Approximate values: calculated results with some random noise added.

The approximate HSE functional places the trap level E<sub>t</sub> − E<sub>v</sub> (−1/−2) for Al on Y's site next to a vacancy of O in cubic Y2O3 (Ia-3) at about 5.17 eV.
When Sc on Hf's site next to Zr on Hf's site in HfO2 (Pca21) is treated with approximate PBE0, the trap level E<sub>t</sub> − E<sub>v</sub> (+1/0) is 0.58 eV.
For interstitial O next to interstitial O in HfZrO4 (Pc, an ordered alloy), approximate r²SCAN gives the trap level E<sub>t</sub> − E<sub>v</sub> (+2/0) as about 0.7 eV.
Checked the approximate PBE0 trap level E<sub>t</sub> − E<sub>v</sub> (+8/+6) for the C<sub>O</sub>–C<sub>O</sub> center in monoclinic hafnium oxide (remark: C_O–C_O(+8) may not be converged; C_O–C_O(+6) may not be converged; the host may rearrange around C_O–C_O(+8); a level of C_O–C_O may be missing) and got 0.49 eV.
Based on approximate HSE, the trap level E<sub>t</sub> − E<sub>v</sub> (−1/−2) for the Na<sub>Ca</sub>–F<sub>i</sub> center in calcium fluoride (CaF<sub>2</sub>) (Fm-3m, #225) is estimated at about 2.6 eV.
For the N<sub>i</sub>–N<sub>i</sub> center in wurtzite aluminum nitride, the approximate r²SCAN trap level E<sub>t</sub> − E<sub>v</sub> (+1/0) is about 1.35 eV.
Based on approximate r²SCAN, the trap level E<sub>t</sub> − E<sub>v</sub> (+1/−1) for the Ge<sub>Si</sub>–F<sub>i</sub> center in 4H-silicon carbide (P6<sub>3</sub>mc, #186) is estimated at 0.5 eV.
The trap level E<sub>t</sub> − E<sub>v</sub> (+1/0) for the La<sub>Zr</sub>–V<sub>O</sub> center in HZO (HfZrO<sub>4</sub>) (Pc, #7, ordered alloy structure), according to approximate PBE0, is 4.8 eV.
The entry for the B<sub>Si</sub>–O<sub>C</sub> center in 4H-silicon carbide records the approximate r²SCAN trap level E<sub>t</sub> − E<sub>v</sub> (+1/0) as about 2.43 eV.
Entry for interstitial O next to interstitial O in α-Al2O3 (R-3c): approximate PBE0 trap level E<sub>t</sub> − E<sub>v</sub> (0/−2) = about 4.45 eV.
The approximate r²SCAN result for the trap level E<sub>t</sub> − E<sub>v</sub> (+1/0) of Hf on La's site next to a vacancy of La in hexagonal La2O3 (P-3m1) is about -0.17 eV.
Based on approximate HSE, the trap level E<sub>t</sub> − E<sub>v</sub> (+1/0) for the Al<sub>Hf</sub>–La<sub>Hf</sub> center in monoclinic hafnium oxide (remark: the host may rearrange around Al_Hf–La_Hf(+1); a lower state of Al_Hf–La_Hf(+1) may be missing; the host may rearrange around Al_Hf–La_Hf(0)) is estimated at 0.43 eV.
The trap level E<sub>t</sub> − E<sub>v</sub> (0/−1) obtained with approximate r²SCAN for the Hf<sub>Al</sub>–H<sub>i</sub> center in wurtzite aluminum nitride is about 5.31 eV.
Next is the Mg<sub>Ga</sub>–Zn<sub>Ga</sub> center in β-gallium oxide, where approximate r²SCAN puts the trap level E<sub>t</sub> − E<sub>v</sub> (−1/−2) at about 1.3 eV.
If approximate HSE is used for the Be<sub>Al</sub>–V<sub>As</sub> center in zinc-blende aluminum arsenide (F-43m, #216) (remark: the host may rearrange around Be_Al–v_As(-2)), the resulting trap level E<sub>t</sub> − E<sub>v</sub> (−1/−2) is about 2.3 eV.
With the approximate HSE functional, the trap level E<sub>t</sub> − E<sub>v</sub> (+2/0) for the N<sub>O</sub>–Sr<sub>Hf</sub> center in m-hafnium oxide (remark: N_O–Sr_Hf(0) has rearranged away from the named sites; the host may rearrange around N_O–Sr_Hf(0)) works out to 1.7 eV.
With the approximate r²SCAN functional, the trap level E<sub>t</sub> − E<sub>v</sub> (+5/+3) for the S<sub>O</sub>–Li<sub>i</sub> center in monoclinic hafnium oxide (remark: S_O–Li_i(+5) may not be converged; a level of S_O–Li_i may be missing) works out to about 0.39 eV.
